Surrogate-model predictions

formula & functional & remark & result \\
\hline
LiTaO$_3$ (10−10)/La (111) interface & ML-r²SCAN+rVV10 & this method failed a lab check: a work of adhesion's change between two substrates & interfacial cleavage energy 1.68 J m-2 \\
tetragonal Ti$_2$N (111)/tetragonal BaAu$_2$O$_4$ (112) & ML-r²SCAN+rVV10 & this method failed a lab check: work of separation & work of separation (WoS) 5.82 J m-2 \\
tetragonal In (110)/orthorhombic Ag$_2$GeO$_3$ (010) & ML-r²SCAN+rVV10 & this method failed a lab check: work of separation & work of separation (WoS) 1.77 J m-2 \\
cubic NbIr$_3$ (111)/tetragonal Zr$_2$Ni (110) & ML-r²SCAN+rVV10 & - & work of separation (WoS) 5.45 J m-2 \\